Surrogate-model predictions

Task: estimate the surrogate r2SCAN+rVV10 result for L12 Ni₃Si(100) on a B1 NaH(100) substrate (remark: this method failed a lab check: work of separation).
Answer: work of separation 1.47 J/m2